These calculated values have been blurred a little, so none is exact

{"formula": "monoclinic HfO2", "case": "O at an interstitial site with S on the O sublattice as its nearest neighbour", "xc": "approximate HSE06", "remark": "S_O–O_i(0) has rearranged away from the named sites", "0/-2 ionization level above the VBM [eV]": 2.54}
{"formula": "wurtzite AlN", "case": "complex of Si in place of one Al atom and the N vacancy", "xc": "approximate HSE06", "ε(0/-1) above the valence band maximum [eV]": 4.67}
{"formula": "monoclinic ZrO2", "sg": "P21/c", "case": "nearest-neighbor pair of Sr in place of one Zr atom and C replacing an O atom", "xc": "approximate HSE06", "remark": "C_O–Sr_Zr(+4) is lower with its parts further apart; the host may rearrange around C_O–Sr_Zr(+4); C_O–Sr_Zr(+4) may not be converged", "E(+4/+2) − E_VBM [eV]": 2.85}
{"formula": "Hf0.5Zr0.5O2 in hafnia's polar orthorhombic form, with Hf and Zr in alternate (001) planes", "case": "Mg on Hf's site next to Sr on Hf's site", "xc": "approximate HSE06", "remark": "the host may rearrange around Mg_Hf–Sr_Hf(-2)", "E(0/-2) − E_VBM [eV]": 1.69}